Approximate values: calculated results with some random noise added.

At the approximate hybrid DFT (HSE06) level, the segregation energy E_seg from the GaAs interior for a substitutional Cd impurity (Al or Ga site) at the AlAs/GaAs(001) interface (1.56×10¹⁴ per cm²) is 0.04 eV.
For interfacial As-site Bi in the AlAs/GaAs(001) heterostructure (0.78×10¹⁴ per cm²), the segregation energy E_seg from the AlAs interior expected from approximate DFT (r2SCAN) is -0.39 eV.
If approximate DFT (r2SCAN) is used for F as an interstitial at the interface of GaP on Si(001) (0.84×10¹⁴ per cm²), the resulting energy change on moving the impurity from bulk silicon to the interface is about -0.4 eV.
For Al substituting for Ge or Si at the Ge/Si(001) heterointerface (1.69×10¹⁴ per cm²), the energy change on moving the impurity from bulk silicon to the interface expected from approximate hybrid DFT (HSE06) is -0.67 eV.
For substitutional Pb on Ge or Si sites at the Si₀.₅Ge₀.₅/Ge(001) interface (1.55×10¹⁴ per cm²) (remark: the alloy is an ordered stand-in), we find the approximate DFT (r2SCAN) segregation energy E_seg from the Si₀.₅Ge₀.₅ interior to be 0.0 eV.
